Machine-learning estimates, not calculations

[surrogate r2SCAN+rVV10] F-43m BAs(110) on R-3c LaAlO3(10-14): W_sep = 1.27 J/m2
[surrogate r2SCAN+rVV10] trigonal Ti6O(0001)/cubic BaF2(111) (remark: this method failed a lab check: work of separation): W_sep = 1.08 J/m2
[surrogate r2SCAN+rVV10] hexagonal Cd(0001)/cubic ThN(100): W_sep = 1.51 J/m2
[surrogate r2SCAN+rVV10] Pm-3m TlBr(110) on Pm-3m KZnF3(110): W_sep = 0.64 J/m2
[surrogate r2SCAN+rVV10] cubic ZrN(100)/tetragonal Nb4N5(001): W_sep = 2.63 J/m2
[surrogate r2SCAN+rVV10] Fm-3m Na2Se(111) on R-3m KHoS2(0001): W_sep = 0.54 J/m2
[surrogate r2SCAN+rVV10] orthorhombic Ir3Si4(100)/rhombohedral LaCuO3(01-12): W_sep = 5.12 J/m2
[surrogate r2SCAN+rVV10] orthorhombic HfSi2(010)/cubic Cs2SnCl6(111) (remark: this method failed a lab check: work of separation): W_sep = 1.7 J/m2
[surrogate r2SCAN+rVV10] orthorhombic TaB(010)/hexagonal ZrTe(11-20): W_sep = 3.16 J/m2
[surrogate r2SCAN+rVV10] orthorhombic Ba2ZnSb2(010)/rhombohedral SrCN2(11-20): W_sep = 0.66 J/m2
[surrogate r2SCAN+rVV10] Ta(110)/BeAl2O4(100) (olivine structure) (remark: this method failed a lab check: a work of adhesion's change between two substrates): W_sep = 2.01 J/m2
[surrogate r2SCAN+rVV10] orthorhombic NbB(111)/tetragonal TaNi2(001): W_sep = 4.76 J/m2
[surrogate r2SCAN+rVV10] P21/m TaSe3(001) on F-43m GaSb(110) (remark: this method failed a lab check: work of separation): W_sep = 0.41 J/m2
[surrogate r2SCAN+rVV10] Fm-3m HoS(100) on Im-3m Ta(110): W_sep = 2.37 J/m2
[surrogate r2SCAN+rVV10] trigonal MgBr2(0001)/orthorhombic BaZnOS(001): W_sep = 0.23 J/m2
[surrogate r2SCAN+rVV10] monoclinic Pt6Si5(001)/InSe(0001) (P63/mmc) (remark: this method failed a lab check: work of separation): W_sep = 0.62 J/m2
[surrogate r2SCAN+rVV10] Fm-3m Co2MnSi(111) on Fm-3m Al(100): W_sep = 4.2 J/m2
[surrogate r2SCAN+rVV10] orthorhombic Cu2SnTe3(010)/orthorhombic Sc2Se3(001) (remark: this method failed a lab check: work of separation): W_sep = 0.35 J/m2
[surrogate r2SCAN+rVV10] orthorhombic Ni2Si(100)/tetragonal Pd4S(001): W_sep = 4.12 J/m2
[surrogate r2SCAN+rVV10] cubic TiIr3(100)/cubic LiAlSi(100) (remark: this method failed a lab check: work of separation): W_sep = 4.94 J/m2
[surrogate r2SCAN+rVV10] F-43m SiC(110) on Fm-3m CaF2(110): W_sep = 1.28 J/m2
[surrogate r2SCAN+rVV10] cubic MgAu(100)/cubic HfC(100): W_sep = 2.79 J/m2
[surrogate r2SCAN+rVV10] Im-3m Nb(100) on P-62m Pt2Ge(10-11): W_sep = 5.03 J/m2
[surrogate r2SCAN+rVV10] tetragonal AgLaOS(001)/cubic Co3O4(100): W_sep = 2.17 J/m2